indium aluminum chromium selenide (InAl2CrSe6) [#15], at 300 K; ML-r2SCAN meta-GGA; lattice contribution to thermal conductivity in the isotopically pure limit 2.22 W m⁻¹ K⁻¹
cesium yttrium sulfide (CsYS2) [#166], at 300 K; ML-r²SCAN+rVV10; lattice contribution to thermal conductivity in the isotopically pure limit 4.2 W m⁻¹ K⁻¹
niobium rhenium selenide (NbReSe4) [#51], temperature: 300; ML-r²SCAN+rVV10; isotope-pure κ_ph at T = 300 K, averaged over directions (BTE, r2SCAN) 25.2 W m⁻¹ K⁻¹
Mg2PN3 [#44], temperature: 300; ML-r2SCAN meta-GGA; isotope-pure κ_ph at T = 300 K, averaged over directions (BTE, r2SCAN) 51 W m⁻¹ K⁻¹